Surrogate-model predictions

A Ba–O defect pair (Ba_C–O_C) in 4H-SiC (P6₃mc) was studied in estimated HSE06 (remark: shallow levels aren't counted), where its (3+/2+) thermodynamic transition level above the valence band edge equals 0.24 eV.

A F–Fe defect pair (F_O–Fe_Hf) in monoclinic HfO₂ was studied in ML-estimated HSE06 (remark: shallow levels aren't counted), where its (2+/1+) thermodynamic transition level below the conduction band edge equals 5.27 eV.